Surrogate-model predictions for materials that may not exist (not simulated directly):

Compound & Method & Interfacial dipole [eV] \\
\hline
ruthenium diarsenide (101) deposited on tin(IV) fluoride (001) & ML-r2SCAN+rVV10 & -2.12 \\
F-43m GaAs(110) on R-3m NiBr2(0001) & ML-r2SCAN+rVV10 & -0.05 \\
P63/m Nb3Te4(11-20) on Fm-3m Li2S(111) & ML-r2SCAN+rVV10 & 0.81 \\
silicon disulfide (010) deposited on lead selenide (100) & ML-r2SCAN+rVV10 & -0.16 \\
cubic zinc sulfide (110) deposited on zinc telluride (110) & ML-r2SCAN+rVV10 & 0.17 \\
FeNi3 (100) deposited on CZTS (001), coincidence cell 2 & ML-r2SCAN+rVV10 & -0.13 \\
hexagonal molybdenum disulfide (0001) deposited on Rb2Se3 (110) & ML-r2SCAN+rVV10 & 0.77 \\
hexagonal carbon (0001) deposited on tetragonal barium titanate (100) & ML-r2SCAN+rVV10 & -0.57 \\
I4/mmm NbPd3(001) on I4/mmm La2O2Te(102) & ML-r2SCAN+rVV10 & 2.56 \\
Ibam SiS2(010) on Pnma TaVO5(100) & ML-r2SCAN+rVV10 & -0.44 \\
YCuS2 (001) deposited on germanium (110), coincidence cell 3 & ML-r2SCAN+rVV10 & -0.21 \\
F-43m ScPdSb(100) on C2/m Sb2AsS2(20-1) & ML-r2SCAN+rVV10 & -0.10 \\